A (010) slab of monoclinic Hf$_3$ZrNb$_2$Al$_2$ (Pm, monoclinic) was studied in ML-r2SCAN, where its surface energy σ equals 2.0 J/m2.
Within ML-r2SCAN, a (11$\bar{1}$) slab of monoclinic Sr$_2$CrO$_4$ (P2$_1$/c, monoclinic) (from the bulk band edges) is found to have a valence band maximum below the vacuum level of 3.6 eV.